Machine-learning estimates, not calculations

Calculations on Fddd TiSi2(001) on R3m Sb2TeSe2(0001) with ML-predicted r2SCAN+rVV10 (remark: this method failed a lab check: work of separation) yield a work of separation of 1 J/m².
Calculations on rhombohedral NaRhO₂(101̄4) grown on tetragonal InGaSb₂(112) [zincblende (110)] with ML-predicted r2SCAN+rVV10 yield a work of separation of 1.2 J/m².
Calculations on cubic CoSi₂(111) grown on pyrochlore Bi₂Ir₂O₇(111) with ML-predicted r2SCAN+rVV10 yield a work of separation of 3.3 J/m².
With ML-predicted r2SCAN+rVV10, we obtain for Pm-3m YMg(100) on P63/mmc Hf(0001) a work of separation of 2.6 J/m².
With ML-predicted r2SCAN+rVV10, we obtain for cubic Ir(110) grown on orthorhombic LaAsTe(001) (remark: this method failed a lab check: work of separation) a work of separation of 2.7 J/m².
With ML-predicted r2SCAN+rVV10, we obtain for CoAl(110) on TaSi2(11−21) (C40 structure) (remark: this method has passed no lab check, and failed one on pairs that react) a work of separation of 3.6 J/m².
With ML-predicted r2SCAN+rVV10, we obtain for hexagonal TaS₂(0001) grown on hexagonal ScB₂(101̄1) a work of separation of 2 J/m².
With ML-predicted r2SCAN+rVV10, we obtain for rhombohedral Ni₃Se₂(011̄2) grown on tetragonal Mo₅Si₃(110) a work of separation of 2.7 J/m².
Calculations on I4/mcm Nb5Si3(101) on C2/m Hf2Te(100) with ML-predicted r2SCAN+rVV10 yield a work of separation of 2.7 J/m².
With ML-predicted r2SCAN+rVV10, we obtain for orthorhombic Y₃Ge₅(011) grown on CaF2-type NiSi₂(110) a work of separation of 1.6 J/m².
With ML-predicted r2SCAN+rVV10, we obtain for hexagonal YGa₂(101̄1) grown on 3C-Ag(110) a work of separation of 2.1 J/m².
With ML-predicted r2SCAN+rVV10, we obtain for TiN(001) on SrMoO4(112) (scheelite structure) (remark: this method failed a lab check: a work of adhesion's change between two substrates) a work of separation of 0.8 J/m².
With ML-predicted r2SCAN+rVV10, we obtain for Pnnm CrB4(101) on Fm-3m ScSe(100) a work of separation of 2 J/m².
With ML-predicted r2SCAN+rVV10, we obtain for Fm-3m CeO2(111) on I-42m Ag2BaGeS4(100) a work of separation of 0.6 J/m².
With ML-predicted r2SCAN+rVV10, we obtain for TiN(001) bonded to MoSi₂(101) (molybdenum disilicide structure) (remark: this method has passed no lab check, and failed one on pairs that react) a work of separation of 1.9 J/m².
With ML-predicted r2SCAN+rVV10, we obtain for Fd-3m TiW(110) [bcc (110)] on Pa-3 RuTe2(110) (remark: this method failed a lab check: work of separation) a work of separation of 3.3 J/m².